According to ML-r2SCAN, Ba3MgIrO6 in R-3c has a phonon band center of 272 cm^-1.

According to ML-r2SCAN with HSE06 band edges, the point defect O_i in NiGe2O5 in Cmcm, orthorhombic (growth conditions giving the lowest defect formation energy) (remark: further charges may be stable) has a ΔE_f(q = +1) with the Fermi energy at the VBM of 2.42 eV.